{"formula": "In2HgO4", "sg": "C2/m", "xc": "ML-DD-RSH-CAM with spin-orbit coupling", "estimated bandgap energy [eV]": 3.22}
{"formula": "ZrBaS3", "sg": "Pnma", "xc": "ML-HSE06 hybrid DFT", "estimated bandgap energy [eV]": 1.65}
{"formula": "NaLi2Zn2CdF9", "sg": "P2/c", "xc": "ML-HSE06 hybrid DFT", "estimated bandgap energy [eV]": 6.25}
{"formula": "Fr9Cs3Na12In8F48", "sg": "Ia-3d", "xc": "ML-HSE06 hybrid DFT", "estimated bandgap energy [eV]": 6.88}
{"formula": "CsCrTe", "sg": "F-43m", "xc": "ML-HSEsol", "estimated bandgap energy [eV]": 1.28}
{"formula": "B18O21P4", "sg": "R32", "xc": "ML-HSE06 hybrid DFT", "estimated bandgap energy [eV]": 5.23}
{"formula": "SrSm2O4", "sg": "Pnma", "xc": "ML-DD-r2SCANH", "remark": "4f levels left out", "estimated bandgap energy [eV]": 6.06}
{"formula": "Ti3Sn3Se2O16", "sg": "P21/c", "xc": "ML-HSE06 hybrid DFT", "estimated bandgap energy [eV]": 3.75}
{"formula": "Sr12Y2ScGaC12O36", "sg": "P6_3/mmc", "xc": "ML-HSE06 hybrid DFT", "estimated bandgap energy [eV]": 4.50}
{"formula": "La2Pd4Cu3", "sg": "C2/m", "xc": "ML-HSE06 hybrid DFT", "estimated bandgap energy [eV]": 0.00}
{"formula": "C17H13Br3OSe", "sg": "I4/mcm", "xc": "ML-HSE06 hybrid DFT", "estimated bandgap energy [eV]": 3.26}
{"formula": "Mg12Zn12In2Te13S13", "sg": "R3", "xc": "ML-HSEsol", "estimated bandgap energy [eV]": 1.27}
{"formula": "RbBH4", "sg": "P4_2/nmc", "xc": "ML-DD-r2SCANH", "estimated bandgap energy [eV]": 10.01}
{"formula": "natrochalcite (NaCu2H3S2O10)", "xc": "ML-HSEsol", "estimated bandgap energy [eV]": 4.22}
{"formula": "ZrV2Pd2Au6", "sg": "R3m", "xc": "ML-HSE06 hybrid DFT", "estimated bandgap energy [eV]": 0.00}
{"formula": "BaMg2Ga2Sb4", "sg": "P1", "xc": "ML-G0W0 with spin-orbit coupling", "estimated bandgap energy [eV]": 0.53}